Rough figures, taken from calculations and perturbed at random.

In approximate DFT-HSE06, the pairing energy for (N(O)-Ti(Zr)) (q = -2) formed from N(O) (q = -1) + Ti(Zr) (q = -1) (isolated defects minus complex) associated with N on O's site next to Ti on Zr's site in monoclinic ZrO2 (P21/c) is about -0.50 eV.
The entry for Mg on Si's site next to O on C's site in 4H-SiC (P63mc) records the approximate DFT-r2SCAN pairing energy for (Mg(Si)-O(C)) (q = -1) formed from Mg(Si) (q = -2) + O(C) (q = +1) (isolated defects minus complex) as about 2.55 eV.
Result for Ir Σ11(113) GB + Si_Ir at the loose site, approximate LDA (VASP, on a learned potential's structure, mesh ang: 32) level, E_seg per defect: -0.35 eV.
Turning to diffusion of interstitial Co in Si (Fd-3m, #227, diamond-cubic, q=0, unpaired electrons: 1), the approximate DFT-r2SCAN 3D migration barrier amounts to about 0.2 eV.
